Surrogate-model predictions

- tungsten (W), diffusion of the F_W-V_W complex: ML-estimated r2SCAN migration barrier 1.6 eV
- gallium arsenide (GaAs), pair made of Te at the As position and interstitial Cr: ML-estimated HSE06 (remark: shallow levels aren't counted) transition level ε(2+/+) measured from the VBM 0.57 eV
- hexagonal germanium dioxide, pair made of Al at the Ge position and interstitial K: ML-HSE06 (remark: shallow levels aren't counted) transition level ε(+/0) measured from the VBM 0.87 eV
- ferroelectric orthorhombic hafnium oxide, pair made of Li at the Hf position and W at the Hf position: surrogate HSE06 binding energy of the complex (neutral defects, energy released on pairing) 4.6 eV
- AlAs [F-43m], Ru migration by the interstitial mechanism, zinc-blende, charge +4: ML-estimated r2SCAN migration barrier 1.83 eV
- molybdenite (molybdenum disulfide) [P63/mmc], pair made of interstitial O and interstitial S: ML-estimated HSE06 binding energy of the complex (O_i⁰ + S_i²⁻ → (O_i-S_i)²⁻, energy released on pairing) 0.38 eV
- gallium nitride (GaN), pair made of Te at the N position and a vacancy on the N sublattice: ML-HSE06 binding energy of the complex (Te_N⁺ + V_N⁻ → (Te_N-V_N)⁰, energy released on pairing) 1.75 eV
- 2H-tungsten disulfide, pair made of P at the S position and interstitial Mn: ML-estimated HSE06 binding energy of the complex (P_S⁻ + Mn_i²⁺ → (P_S-Mn_i)⁺, energy released on pairing) 1.32 eV
- wurtzite AlN [P63mc], Hf on Al's site next to Na on Al's site: estimated HSE06 binding energy of the complex (Hf_Al⁺ + Na_Al⁻ → (Hf_Al-Na_Al)⁰, energy released on pairing) 0.8 eV
- HfZrO4 [Pc], vacancy of Hf next to interstitial Co, an ordered alloy: ML-estimated HSE06 binding energy of the complex (V_Hf⁰ + Co_i²⁺ → (V_Hf-Co_i)²⁺, energy released on pairing) 3.18 eV
- bixbyite indium oxide, diffusion of the Ta_In-V_In complex, 1- charge state: surrogate r2SCAN migration barrier 3.19 eV
- wurtzite BeO [P63mc], B on Be's site next to Y on Be's site: ML-estimated HSE06 (remark: shallow levels aren't counted) transition level ε(2+/0) measured from the VBM 6.35 eV
- alpha-Al2O3 [R-3c], C on O's site next to interstitial vanadium (V, which isn't a vacancy): ML-HSE06 binding energy of the complex (C_O²⁻ + vanadium_i⁺ → (C_O-vanadium_i)⁻, energy released on pairing) 2.51 eV
- diamond (carbon), pair made of O at a substitutional site and interstitial Ni: surrogate HSE06 binding energy of the complex (EF at the VBM, energy released on pairing) 0.16 eV
- beta-Ga2O3 [C2/m], Ca on Ga's site next to interstitial Be: surrogate HSE06 (remark: shallow levels aren't counted) transition level ε(2+/+) measured from the VBM 0.18 eV
- 4H-silicon carbide, pair made of Sn at the C position and a vacancy on the Si sublattice: estimated HSE06 (remark: shallow levels aren't counted) transition level ε(+/0) measured from the VBM 0.85 eV
- alpha-quartz silica [P3221], pair made of N at the O position and Zn at the Si position: ML-estimated HSE06 (remark: shallow levels aren't counted) transition level ε(2+/+) measured from the VBM 1.12 eV
- sinoite (disilicon dinitride oxide), pair made of Fe at the Si position and Hf at the Si position: ML-predicted HSE06 (remark: shallow levels aren't counted) transition level ε(+/0) measured from the VBM 0.03 eV
- tetragonal zirconia, N diffusing interstitially, 1+ charge state: ML-r2SCAN migration barrier 1.71 eV
- cubic zinc sulfide, pair made of Hf at the Zn position and interstitial N: ML-predicted HSE06 binding energy of the complex (Hf_Zn²⁺ + N_i⁰ → (Hf_Zn-N_i)²⁺, energy released on pairing) 0.53 eV
- silicon (Si), pair made of interstitial Fe and interstitial H: ML-predicted HSE06 (remark: shallow levels aren't counted) transition level ε(+/0) measured from the VBM 0.05 eV
- rutile SnO2 [P42/mnm], Al on Sn's site next to Na on Sn's site: surrogate HSE06 (remark: shallow levels aren't counted) transition level ε(3-/4-) measured from the VBM 2.56 eV
- fluorite calcium fluoride, pair made of interstitial C and interstitial Cr: estimated HSE06 binding energy of the complex (C_i⁻ + Cr_i⁻ → (C_i-Cr_i)²⁻, energy released on pairing) 0.3 eV
- β-silicon nitride [P63/m], pair made of C at the Si position and Zn at the Si position: ML-estimated HSE06 (remark: shallow levels aren't counted) transition level ε(-/2-) measured from the VBM 1.97 eV